Predictions of a model fitted to DFT for known or invented materials.

Compound & Symmetry & Theory & Energy of cohesion [eV atom⁻¹] \\
\hline
Y$_2$Pt$_3$As & P6$_3$/mmc & ML-r2SCAN & 5.91 \\